Approximate values from a learned model for real and hypothetical materials

According to ML-r2SCAN+rVV10, HfSi<sub>2</sub>(010) grown on bcc W(100), fit 3 (remark: this method failed a lab check) has a work of separation W<sub>sep</sub> of 5.4 J m⁻². At the ML-r2SCAN+rVV10 level, F-43m GaSb(110) on Fm-3m CaSe(100) (remark: this method failed a lab check) shows a work of separation W<sub>sep</sub> of 0.3 J m⁻². At the ML-r2SCAN+rVV10 level, BaS(100) grown on cubic LaAlO<sub>3</sub>(110) (remark: this method failed a lab check) shows a work of separation W<sub>sep</sub> of 0.6 J m⁻². At the ML-r2SCAN+rVV10 level, Fm-3m CaTe(100) on P63/mmc Lu(0001) (remark: this method failed a lab check) shows a work of separation W<sub>sep</sub> of 1.3 J m⁻². According to ML-r2SCAN+rVV10, AlB2-type YSi<sub>2</sub>(10-10) grown on AgCuS(010) (remark: this method failed a lab check) has a work of separation W<sub>sep</sub> of 1.2 J m⁻². At the ML-r2SCAN+rVV10 level, IrO<sub>2</sub>(110) grown on ZrS<sub>2</sub>(0001) (remark: this method failed a lab check) shows a work of separation W<sub>sep</sub> of 0.5 J m⁻². At the ML-r2SCAN+rVV10 level, tetragonal MoO<sub>2</sub>(100) grown on GeAsSe(001) (remark: this method failed a lab check) shows a work of separation W<sub>sep</sub> of 0.2 J m⁻². At the ML-r2SCAN+rVV10 level, YNi<sub>2</sub>(111) grown on LiB<sub>3</sub>O<sub>5</sub>(100) (remark: this method failed a lab check) shows a work of separation W<sub>sep</sub> of 1.6 J m⁻². According to ML-r2SCAN+rVV10, Pt<sub>3</sub>Si(10-1) grown on AlP(110) (remark: this method failed a lab check) has a work of separation W<sub>sep</sub> of 2.2 J m⁻². At the ML-r2SCAN+rVV10 level, HoTl(100) grown on Sn<sub>2</sub>S<sub>3</sub>(001) (remark: this method failed a lab check) shows a work of separation W<sub>sep</sub> of 3.7 J m⁻². According to ML-r2SCAN+rVV10, tetragonal GeO<sub>2</sub>(110) grown on PdCoO<sub>2</sub>(0001) (remark: this method failed a lab check) has a work of separation W<sub>sep</sub> of 2.3 J m⁻². At the ML-r2SCAN+rVV10 level, F-43m YNiBi(110) on Pm-3m BaSnO3(100) (remark: this method failed a lab check) shows a work of separation W<sub>sep</sub> of 2.0 J m⁻². According to ML-r2SCAN+rVV10, CuSe<sub>2</sub>(010) grown on MgO(100) (remark: this method failed a lab check) has a work of separation W<sub>sep</sub> of 0.4 J m⁻². According to ML-r2SCAN+rVV10, P6/mmm TiB2(10-11) on P4/nmm BaHfN2(001), fit 2 (remark: this method failed a lab check) has a work of separation W<sub>sep</sub> of 0.8 J m⁻². At the ML-r2SCAN+rVV10 level, PtTe(0001) grown on Ga<sub>4</sub>GeO<sub>8</sub>(001) (remark: this method failed a lab check) shows a work of separation W<sub>sep</sub> of 0.4 J m⁻². According to ML-r2SCAN+rVV10, I41/a ZrGeO4(001) on I4/mmm Na4OI2(001) (remark: this method failed a lab check) has a work of separation W<sub>sep</sub> of 0.3 J m⁻². At the ML-r2SCAN+rVV10 level, BaO(100) grown on Ru(0001) (remark: this method failed a lab check) shows a work of separation W<sub>sep</sub> of 1.2 J m⁻². According to ML-r2SCAN+rVV10, Pb(110) grown on BeO(11-20) (remark: this method failed a lab check) has a work of separation W<sub>sep</sub> of 0.3 J m⁻². According to ML-r2SCAN+rVV10, ZnTe(110) grown on SiC(100) [F-43m] (remark: this method failed a lab check) has a work of separation W<sub>sep</sub> of 2.3 J m⁻². According to ML-r2SCAN+rVV10, I41md NbAs(001) on Fm-3m TbAs(100) (remark: this method failed a lab check) has a work of separation W<sub>sep</sub> of 2.6 J m⁻². At the ML-r2SCAN+rVV10 level, SiC<sub>2</sub>N<sub>4</sub>(111) grown on CsAu(110) (remark: this method failed a lab check) shows a work of separation W<sub>sep</sub> of 0.9 J m⁻². At the ML-r2SCAN+rVV10 level, I4/mmm Na3PaF8(001) on Pmc21 AlInN2(010) [wurtzite (10-10)] (remark: this method failed a lab check) shows a work of separation W<sub>sep</sub> of 0.8 J m⁻². According to ML-r2SCAN+rVV10, I4/mmm Ca2ZnN2(001) on F-43m GaP(110), fit 2 (remark: this method failed a lab check) has a work of separation W<sub>sep</sub> of 0.6 J m⁻². According to ML-r2SCAN+rVV10, 4H SiC(0001)A grown on SnO<sub>2</sub>(101) (remark: this method failed a lab check) has a work of separation W<sub>sep</sub> of 4.3 J m⁻².